In place of calculations or measurements, all entries below give a machine-learned model's estimate of what the named method would yield. Some random noise has been added.

Evaluating the binding energy E<sub>b</sub> (neutral defects, isolated defects minus complex) for a Sc interstitial defect adjacent to a vanadium-on-Si substitution in zincblende SiGe (ordered arrangement of the alloy atoms) with ML-estimated HSE06 gives 1.07 eV.
Based on ML-estimated HSE06, the binding energy for neutral defects (positive means attraction) for the Sr-vacancy pair (Sr_{Ge}–V_{Si}) in zinc blende Si0.5Ge0.5 (F-43m, ordered alloy) is estimated at 2.91 eV.
If you need the pair binding energy (energy released on pairing) for neutral defects for a Zr substitutional complexed with a Mg substitutional in germanium, ML-estimated HSE06 gives about 1.9 eV.
Note that the ML-estimated HSE06 binding energy (positive if they attract) (between neutral defects) for the N–B complex (N_{Ge}–B_{i}) in germanium is about 4.3 eV.
The ML-estimated HSE06 data give the binding energy (positive if they attract) (between neutral defects) for a substitutional Co impurity adjacent to a substitutional Ag impurity in silicon as about 0.1 eV.
The value we adopt for the ML-estimated HSE06 sequential binding energy (energy with which the preformed neutral cluster holds one further neutral interstitial) of the defect in diamond cubic Si (Fd-3m) made by adding an extra Cu atom between lattice sites to the vacancy-dopant cluster Bi2V is 2.60 eV.
For the binding energy (positive if they attract) (between neutral defects) of Cd on Ge's site next to Ru on Si's site in zinc-blende SiGe (F-43m, an ordered alloy), ML-estimated HSE06 yields about 0.3 eV.
The table lists the ML-estimated HSE06 interstitial detachment energy (cost of moving the added interstitial far from the cluster, all species neutral) for a cluster of one Mg substituted next to a vacancy in diamond-cubic Ge with one Mn atom in an interstitial position attached as 2.5 eV.
Turning to the (Sn_Ge–Au_i) defect complex in diamond-cubic Ge, the ML-estimated HSE06 binding energy of the complex for neutral pair from neutral constituents (positive means attraction) amounts to 0.0 eV.
The ML-estimated HSE06 number for the sequential binding energy (energy with which the preformed neutral cluster holds one further neutral interstitial) of the Sb3V cluster in diamond-cubic Ge (Fd3̄m) with interstitial Cr attached is 1.9 eV.
Within the ML-estimated HSE06 approximation, the pairing energy (positive means attraction) for neutral defects for Ca on Ge's site next to interstitial F in zinc-blende SiGe (F-43m, an ordered alloy) takes the value 2.07 eV.
For the binding energy (neutral pair from neutral constituents, isolated defects minus complex) for the Br_Si–Ca_Ge pair in zinc-blende SiGe (an ordered alloy), the ML-estimated HSE06 value is about 3.4 eV.
For the S_i–B_i center in silicon-I, we find the ML-estimated HSE06 binding energy (positive if they attract) (between neutral defects) to be about 1.8 eV.
ML-estimated HSE06 | Si-I containing one Pt atom in an interstitial position attached to a vacancy decorated with one Bi on adjacent substitutional sites (remark: all defects neutral) | stepwise interstitial binding energy | about 4.10 eV
Checked the ML-estimated HSE06 binding energy (positive if they attract) (between neutral defects) for La on Si's site next to interstitial Mn in zinc-blende SiGe (F-43m, an ordered alloy) and got 1.9 eV.
The short answer is that the ML-estimated HSE06 E_bind (positive = bound) for neutral defects for interstitial molybdenum neighboring a manganese substitutional in diamond-cubic Ge is 2.3 eV.
For reference, the ML-estimated HSE06 binding energy (positive if they attract) (between neutral defects) for the La_Ge–Co_i center in Ge (germanium) is 2.5 eV.
